Estimates for ideal, clean interfaces

compound, theory, work of separation (WoS) [J/m^2]
P21/m PbTi3O7(001) on P-6m2 GaSe(0001), estimated r2SCAN+rVV10, 0.38